These notes report only estimates from a machine-learned model of what the named methods would give, not calculations or measurements. Some random noise has been added.

Density functional theory with estimated HSE06 puts the pair binding energy (neutral defects, positive = bound) for a defect pair of La on the In site and B on the In site in InGaZnO4 (IGZO) (No. 10, modeled as an ordered alloy) at 1.1 eV.
Our estimated r²SCAN estimate of the segregation energy (negative when the best interface site is more stable than a site inside the semiconductor) for one Mg atom in place of a host Si atom in the interfacial region of Ta0.8Zr0.2O2.4/SiGe3(001) (remark: an idealized interface; a learned potential made the glass) is -1.7 eV.
Q: What is the estimated HSE06 pair binding energy (neutral pair from neutral constituents, energy released on pairing) for a W interstitial defect adjacent to H replacing Ge in zinc-blende Si0.5Ge0.5 (an ordered alloy)? A: 2.4 eV.
With the estimated HSE06 functional, the binding energy (positive if they attract) (between neutral defects) for interstitial Pt next to interstitial Zn in 4H-SiC (P63mc) works out to 2.4 eV.
Next is Li on Ge's site next to Mo on Ge's site in diamond-cubic Ge (Fd-3m), where estimated HSE06 puts the binding energy (positive if they attract) (between neutral defects) at 1.8 eV.
Estimated r2SCAN+rVV10 predicts the impurity-modified work of separation for the Cr(110)-on-rock salt-type VC(001) interface carrying Cl impurities at 1.0e15 cm⁻² (remark: this method has passed no lab check, and failed one on pairs that react) to be 0.4 J m-2.
In this work, the interfacial dopant segregation energy for P occupying one Si site in the interfacial region of TiIr/Si(001) (remark: an idealized interface) at the estimated r²SCAN level is -0.52 eV.
As for an extra Pt atom between lattice sites bound to a vacancy with two Zn on neighbouring lattice sites in silicon-I (remark: all defects neutral), the stepwise interstitial binding energy with estimated HSE06 comes out at 3.5 eV.
For Ir(001) on rock salt-type VN(110) with 1/4 ML of C trapped beneath the film (remark: this method has passed no lab check, and failed one on pairs that react), the impurity-modified work of separation expected from estimated r2SCAN+rVV10 is 3.5 J m-2.
In estimated HSE06, the pairing energy (neutral defects, isolated defects minus complex) associated with the chromium-fluorine pair (Cr_{i}–F_{i}) in zinc-blende SiGe (F-43m, an ordered alloy) is 1.20 eV.
The predicted relaxed separation work for the interface between Al(111) and rhombohedral trifluoride-type AlF3(01-12) containing S at 9.0 atoms per nm² (remark: not checked against measurements), using estimated r²SCAN, is 0.4 J m-2.
Estimated r²SCAN predicts the segregation energy (dopant energy at the best interface site minus that inside the semiconductor) for interstitial Zn placed at the HfGe-on-Si(111) interface (remark: an idealized interface) to be -1.5 eV.
